Surrogate-model predictions (not first-principles results):

With ML-r2SCAN meta-GGA, we obtain for In2PdRh (#123) a bulk modulus of 152 GPa.